Crystal & Symmetry & Theory & Photon energy hν at the 1 per micron onset of direct absorption [eV] \\
\hline
Ca$_{2}$Mg$_{2}$O$_{5}$ & R3m & ML-r²SCAN+U shifted to the HSE06 gap & 4.71 \\
KV$_{3}$O$_{6}$ & P1 & ML-r²SCAN+U shifted to the HSE06 gap & 1.90 \\